{"formula": "S14H10Cl2N2", "sg": "No. 14", "xc": "ML-r2SCAN+rVV10 shifted to the HSE06 gap", "efficiency of an ideal solar cell 0.5 μm thick by direct absorption [%]": 2.4}
{"formula": "C14H8CdAs4S2", "sg": "C2/c", "xc": "ML-r2SCAN+rVV10 shifted to the HSE06 gap", "efficiency of an ideal solar cell 0.5 μm thick by direct absorption [%]": 3.8}
{"formula": "Ca4SnP4", "sg": "No. 218", "xc": "ML-r2SCAN shifted to the HSE06 gap", "efficiency of an ideal solar cell 0.5 μm thick by direct absorption [%]": 19.9}
{"formula": "Tl2AgBr3Cl", "sg": "Amm2", "xc": "ML-r2SCAN+rVV10 shifted to the HSE06 gap", "efficiency of an ideal solar cell 0.5 μm thick by direct absorption [%]": 23.4}